Surrogate-model predictions for possibly hypothetical materials (not first-principles results):

Eu6Al21Sb2As [R3m]
functional: ML-r2SCAN
interband ε2 (1.25 eV): 35

monoclinic Ir₆Ga₁₉ [C2/m, monoclinic]
functional: ML-r2SCAN
states at Fermi level: 0.22 per eV per atom